A fitted model's guesses (not simulated directly).

## VB2 on Si(111), with segregated La
ML-r²SCAN with HSE06 band edges results
remark: this method failed a lab check
φBn: 0.36 eV

## SiSn9Ge4S13 (Pm)
ML-DD-r²SCANH with spin-orbit coupling results
predicted band gap: 1.27 eV

## Sn3Sr6Te4Se2S6 (P-1)
ML-DFT-HSE06 results
electronic part of the relative permittivity (εel): 5.90

## melt-quenched amorphous B0.74H0.26 (mass density 2.156 g cm⁻³)
ML-r²SCAN+rVV10 results
remark: a learned potential made the glass
formation energy: 0.15 eV per atom

## Na2ZrTe3 (sodium zirconium telluride) (C2/m)
ML-DFT-r2SCAN results
static dielectric constant: 22.4

## AcMg2VO6 (P42/mcm)
ML-DFT-r2SCAN results
predicted band gap: 1.79 eV

## P6Ir9Ru10Rh15 (P-4), (100) surface plane
ML-DFT-r2SCAN results
specific surface energy: 2.43 J m⁻²

## Ti3Rh5 on a β-Ga2O3(100) substrate
ML-DFT-r2SCAN results
interfacial energy: -0.42 J m⁻²

## Fe4GePo (Cm), germanium vacancy hopping, path: the easiest
ML-r²SCAN on a learned potential's paths results
migration energy barrier: 1.11 eV

## CaCuGa intermetallic (C2/m)
ML-DFT-r2SCAN results
elastic shear modulus: 28.3 GPa

## Sn3CaOS3 (P-3m1), (01-11) surface plane
ML-r²SCAN+rVV10 results
specific surface energy: 0.36 J m⁻²

## melt-quenched amorphous ZnO-doped ZrO2 (17 mol% ZnO)
ML-DFT-r2SCAN results
remark: a learned potential made the glass
static relative permittivity: 23.1

## melt-quenched amorphous Si0.85Sc0.1Ta0.05O1.44N0.36
an ML model of a learned potential results
density (d): 2.81 g/cm³

## Cu2Bi2RhS5 (copper bismuth rhodium sulfide) (P3)
ML-DFT-r2SCAN results
remark: without LO-TO splitting
top zone-centre optical mode: 334 cm-1

## Au2LuVO6 (gold lutetium vanadium oxide) (P2_1/c), (011) surface plane
ML-r²SCAN+rVV10 results
specific surface energy: 0.95 J m⁻²

## HfPdAl2 intermetallic (P4/mmm)
ML-DFT-r2SCAN results
plasma frequency ωp: 5.11 eV

## CaS2 (calcium sulfide) (I4/mmm), calcium vacancy hopping, ion charge: 2, path: the easiest
ML-HSE06 on a learned potential's paths results
migration energy barrier: 0.83 eV

## KNaO (I4/mmm)
ML-DFT-r2SCAN results
hole effective mass: 5.6 m₀

## AsC4N3 (Ima2), (231) surface plane
ML-r²SCAN+rVV10 results
ionization potential: 6.92 eV

## amorphous Fe75Ta11C8Co6
ML-DFT-r2SCAN results
remark: a learned potential made the glass; the modulus is about 15% above a fully relaxed glass's
Young's modulus of elasticity: 154 GPa

## SnFeCa2GeAs (P6_3mc)
ML-DFT-r2SCAN results
predicted band gap: 0.00 eV

## DyMoC2 (dysprosium molybdenum carbide) (Pnma)
ML-DFT-r2SCAN results
average linear thermal expansion coefficient at room temperature: 6.6 ppm/K

## ScRu on a 4H-SiC(000-1) substrate
ML-r²SCAN with HSE06 band edges results
remark: this method failed a lab check
φBn: 1.89 eV

## RaSrNiF6 (radium strontium nickel fluoride) (Aea2)
ML-DFT-r2SCAN results
remark: without LO-TO splitting
top zone-centre optical mode: 478 cm-1